Surrogate-model predictions

Task: estimate the ML-estimated r2SCAN+rVV10 result for cubic ScSb(100)/orthorhombic TlF(100) (remark: this method failed a lab check: work of separation).
Answer: work of separation W_sep 0.36 J/m^2

Task: estimate the ML-estimated r2SCAN+rVV10 result for Pm-3m MgPd(110) on Fm-3m TbAs(100).
Answer: work of separation W_sep 1.5 J/m^2